Estimates from a network trained on simulations for materials that may not exist (not calculations):

ML-r²SCAN gives the (010) surface of CsRbTiO3 (Cmcm) a surface formation energy of 0.23 J m⁻². ML-r²SCAN gives Mg<sub>2</sub>Sn<sub>3</sub>PtRh (Pm) a plasma frequency of 4.73 eV. ML-r²SCAN+rVV10 predicts that CrTaF<sub>6</sub> (R-3) has a predicted band gap of 0.28 eV. ML-r²SCANh gives Sr<sub>3</sub>MgZrCO<sub>8</sub> (P-1) a predicted band gap of 5.14 eV. ML-r²SCANh gives Ag<sub>3</sub>VO<sub>4</sub> (Pmn2<sub>1</sub>) (remark: without LO-TO splitting) a top zone-centre optical mode of 834 cm-1. ML-HSE06 + SOC gives the interface of GaAsSb (62.5% Sb) with InAsP (56.25% P) (substrate: InP(110)) (remark: this method failed a lab check) a ΔE<sub>c</sub> (InAs<sub>0.4375</sub>P<sub>0.5625</sub> relative to GaAs<sub>0.375</sub>Sb<sub>0.625</sub>) of -0.40 eV. ML-HSE06 predicts that K2Ca4Si8O21 (P-1) has a predicted band gap of 6.41 eV. ML-HSE06 predicts that the (211) surface of MgAl2GeP4 (I-4) (from the bulk band edges) has an ionization energy of 5.90 eV. ML-DD-RSH-CAM predicts that interstitial nitrogen (N<sub>i</sub>) in K<sub>3</sub>P<sub>6</sub>N<sub>11</sub> (P4<sub>1</sub>32) (remark: further charges may be stable) has a (+/0) donor level above the valence band of 2.52 eV. ML-r²SCAN predicts that an isolated Ti solute atom in Al (I4/mmm) has an enthalpy of solution from the pure element of -1.14 eV. ML-r²SCAN+rVV10 with HSE06 band edges gives 1L HfS<sub>2</sub> contacted by Ru(0001) (remark: this method failed a lab check) an electron injection barrier of 0.41 eV. ML-HSE06 + SOC predicts that the interface of Al<sub>0.0625</sub>Ga<sub>0.9375</sub>As<sub>0.0625</sub>Sb<sub>0.9375</sub> with GaAsP (56.25% P) (substrate: Al<sub>0.125</sub>Ga<sub>0.875</sub>As(001)) (remark: this method failed a lab check) has a ΔE<sub>c</sub> (GaAs<sub>0.4375</sub>P<sub>0.5625</sub> relative to Al<sub>0.0625</sub>Ga<sub>0.9375</sub>As<sub>0.0625</sub>Sb<sub>0.9375</sub>) of 0.11 eV. ML-r²SCAN gives LaZn5 on Ge(111) an energy per unit interface area of 0.32 J m⁻². ML-HSE06 predicts that aluminum substituting for germanium (AlGe) in Ge<sub>3</sub>TiO<sub>8</sub> (P-1) (remark: further charges may be stable) has a (0/-) acceptor level above the valence band of 0.57 eV. ML-r²SCAN with HSE06's shift gives a-Al<sub>14.6</sub>Hf<sub>14.6</sub>Y<sub>13.7</sub>O<sub>28.6</sub>N<sub>28.6</sub> (remark: a learned potential made the glass; this method failed a lab check) a predicted E<sub>g</sub> (Tauc) of 3.56 eV. ML-r²SCAN+rVV10 with HSE06 band edges predicts that the tetragonal YSi<sub>2</sub>(001)/InGaO<sub>3</sub>(0001) interface (remark: this method failed a lab check) has an electron injection barrier of -0.36 eV. ML-r²SCAN predicts that V<sub>6</sub>Fe<sub>3</sub>CuNi<sub>2</sub> (P3m1) has a heat of formation of -0.04 eV atom⁻¹. ML-r²SCAN with HSE06 band edges predicts that the Cd<sub>2</sub>SeTe(001)–Ni<sub>3</sub>Sb interface (remark: this method failed a lab check) has an electron injection barrier of 0.09 eV. ML-r²SCAN+rVV10 predicts that the (1-11) face of C<sub>11</sub>H<sub>16</sub>N<sub>3</sub>O<sub>8</sub>P (P-1) has a surface formation energy of 0.20 J m⁻². ML-r²SCAN with HSE06 band edges predicts that interstitial platinum (Pt<sub>i</sub>) in PtTi<sub>3</sub>O<sub>7</sub> (P2<sub>1</sub>/m) (at the allowed chemical potentials that minimize its formation energy) (remark: further charges may be stable) has a defect formation energy at mid-gap of 3.58 eV. ML-HSE06 predicts that nitrogen substituting for selenium (NSe) in GaSe<sub>2</sub> (P1) (remark: further charges may be stable) has a (0/-) acceptor level above the valence band of 0.50 eV. ML-r²SCAN+rVV10 gives FeP<sub>2</sub>(101) with a Zr(0001) overlayer (remark: this method failed a lab check) a separation work of 4.55 J m⁻². ML-r²SCAN+rVV10 with HSE06 band edges gives F-43m GaP(100) on C2/c ZrMo2O8(001) a ΔE<sub>v</sub> (GaP relative to ZrMo<sub>2</sub>O<sub>8</sub>) of 3.51 eV. ML-r²SCANh predicts that ordered Ge<sub>0.125</sub>Si<sub>0.875</sub>C (P-42<sub>1</sub>m) has a predicted band gap of 2.45 eV.